Machine-learning estimates, not calculations

Formula; Functional; Remark; Work of separation [J/m²]
C15 YRh2(111) deposited on cubic boron nitride (111)A; ML-r²SCAN+rVV10; this method failed a lab check: work of separation; 3.45
cubic FeNi3(111) deposited on rhombohedral antimony telluride (0001); ML-r²SCAN+rVV10; this method failed a lab check: work of separation; 1.49
marcasite-type nickel diantimonide (010) deposited on face-centered cubic silver(100); ML-r²SCAN+rVV10; -; 1.41
orthorhombic ruthenium diantimonide (010) deposited on orthorhombic ruthenium diarsenide (101); ML-r²SCAN+rVV10; -; 1.97
Fd-3m Ge(100) on Pm-3m RbGeI3(110); ML-r²SCAN+rVV10; -; 0.56
bcc niobium(110) deposited on hexagonal CaAgAs(10-10); ML-r²SCAN+rVV10; this method failed a lab check: work of separation; 2.82
tetragonal Ta2Se(001) deposited on cubic MgAg(100); ML-r²SCAN+rVV10; -; 0.98
P-3m1 Pd3P2S8(0001) on R-3 CrI3(0001); ML-r²SCAN+rVV10; -; 0.19
orthorhombic strontium pyroniobate (010) deposited on orthorhombic calcium zirconate (100); ML-r²SCAN+rVV10; -; 1.17
Pm-3m CoGa(110) on Pnma CsPbBr3(010); ML-r²SCAN+rVV10; this method failed a lab check: work of separation; 0.62
Pm-3m TmAu(110) on Pm-3m HoMg(110); ML-r²SCAN+rVV10; -; 2.05
indium(101) in contact with V-ended cubic perovskite-type SrVO3(001); ML-r²SCAN+rVV10; this method has passed no lab check, and failed one on pairs that react; 0.8
Fm-3m TaN(100) on P63/mmc MnAs(10-11); ML-r²SCAN+rVV10; -; 1.82
AgMg(110) in contact with calcium hexaboride-type lanthanum hexaboride (111); ML-r²SCAN+rVV10; this method has passed no lab check, and failed one on pairs that react; 1.54
hexagonal ruthenium(10-10) deposited on chalcopyrite CaGeN2(100); ML-r²SCAN+rVV10; this method failed a lab check: work of separation; 3.59
zirconium(0001) in contact with orthorhombic perovskite-type calcium titanate (100); ML-r²SCAN+rVV10; this method failed a lab check: a work of adhesion's change between two substrates; 2.37
fcc palladium(110) deposited on orthorhombic thallium iodide (010); ML-r²SCAN+rVV10; this method failed a lab check: work of separation; 1.4
L12 trinickel silicide (100) deposited on cubic gallium phosphide (100); ML-r²SCAN+rVV10; this method failed a lab check: work of separation; 3.77
P63/mmc CuAlO2(10-10) on P213 ZrOS(100); ML-r²SCAN+rVV10; -; 1.42
cubic ScPt3(110) deposited on orthorhombic Sr2PdO3(001); ML-r²SCAN+rVV10; this method failed a lab check: work of separation; 1.75
cubic cobalt disilicide (110) deposited on cubic bismuth orthosilicate (110); ML-r²SCAN+rVV10; this method failed a lab check: work of separation; 1.2
α-Pt2Si(112) deposited on D03 triiron silicide (110); ML-r²SCAN+rVV10; -; 4.14
bcc niobium(100) deposited on hexagonal ruthenium(10-10); ML-r²SCAN+rVV10; -; 5.23
ruthenium(0001) in contact with ruthenium diboride-type osmium diboride (210); ML-r²SCAN+rVV10; this method has passed no lab check, and failed one on pairs that react; 4.26